Output of a DFT surrogate for real and hypothetical materials (not first-principles results).

Calculations on HfNiRhAu (Pmmm) with ML-r2SCAN yield an E_f of -0.65 eV atom⁻¹.
With ML-r2SCAN, we obtain for N5 Ti1 Y4 (P321, #150) an E_f of -1.88 eV atom⁻¹.